ML-DFT (r2SCAN) gives CrB on Si(001), with segregated Pt a specific interfacial energy of 1.41 J/m2.
ML-hybrid DFT (HSE06) predicts that Mg on Y's site in YSi3N5 [P212121] (remark: further charges may be stable) has an ε(-/0) − E_v of 0.98 eV.
ML-HSE06 + spin-orbit coupling predicts that the In0.0625Al0.9375Sb/In0.3125Ga0.6875Sb heterojunction (substrate: Al0.4375Ga0.5625Sb(001)) (remark: this method failed a lab check) has a CBM of In0.3125Ga0.6875Sb relative to In0.0625Al0.9375Sb of -0.63 eV.
ML-r²SCAN+rVV10 with HSE06 band edges predicts that P4/nmm SnO(001) on R-3 ZnSnF6(01-12) has a VBM of SnO relative to ZnSnF6 of 6.20 eV.
ML-DFT (r2SCAN) gives Pd6Ag5Zn [P4/mmm] a shear modulus μ of 42.1 GPa.
ML-DFT (r2SCAN) predicts that Rh3Se8 in contact with AlP(001) has a specific interfacial energy of 0.66 J/m2.
ML-r²SCAN+rVV10 gives PdNb2S4 [P-3m1] a shear modulus μ of 31.4 GPa.
ML-DFT (r2SCAN) gives SrCdSi2Ag4P10 [I-4] a ΔE_f of -0.25 eV/atom.
ML-DFT (r2SCAN) predicts that Pb6SiS8 [F-43m] has an estimated electronic band gap of 1.49 eV.
ML-r²SCAN, quasi-harmonic to first order gives CeB [Cmcm] a direction-averaged linear expansion coefficient α_L(300 K) computed with the r2SCAN functional of 9.6 ppm/°C.
ML-r²SCAN with HSE06 band edges predicts that substitutional Al on the Mg site in Mg3WO6 [R-3] (remark: further charges may be stable) has an ε(0/+) − E_v of 3.81 eV.
ML-DFT (r2SCAN) gives CuAu4Sn [Pmmm] a room-temperature resistivity of 13.8 uOhm cm.
ML-r²SCAN+rVV10 with HSE06 band edges gives 1L-α-In2Se3 (octahedral In down) on a Pd(100) electrode (remark: this method failed a lab check) an n-SBH of -0.15 eV.
ML-r²SCAN+rVV10 gives Sn21.7Zr8.7Ti3O66.7 glass (remark: a learned potential made the glass) a ΔE_f of -2.38 eV/atom.
ML-DFT (r2SCAN) predicts that the Zr8C4N3(40-1) surface [C2/m] has a γ_surf of 1.79 J/m2.
ML-DFT (r2SCAN) gives a dilute La dopant in body-centered cubic V a ΔH_sol (elemental solute reference) of 3.38 eV.
ML-DFT (r2SCAN) predicts that Sr4Cd2Hf5TiO18 [C2/m] has a clamped-ion dielectric permittivity ε(∞) of 4.29.
ML-DFT (r2SCAN) gives a neutral vacant O site in YGaTeO6 [P-31c] (O-rich) a ΔE_f of 3.36 eV.
ML-r²SCAN+rVV10 gives Na17.3Si16.5Ti7.2B1.3O57.8 glass (remark: a learned potential made the glass) a ρ of 2.58 g/cc.
ML-DFT (r2SCAN) gives CaAu2Si [Cmcm] a bulk modulus B_0 of 86 GPa.
ML-hybrid DFT (HSE06) gives the BiAsO3(111) surface [Pnma] (from the bulk band edges) an IP of 5.88 eV.
ML-r²SCAN+rVV10 with HSE06 band edges gives substitutional Mg on the Bi site in Bi2Te2Se [R-3m] (in the growth that favours it most) (remark: further charges may be stable) a formation energy for E_F in the middle of the band gap of 0.48 eV.
ML-DD-r²SCANH with spin-orbit coupling predicts that SrGa12O19 [P6_3/mmc] has an estimated electronic band gap of 5.38 eV.
ML-r²SCAN+rVV10 gives Ba3Te4 [C2/m] an estimated electronic band gap of 1.17 eV.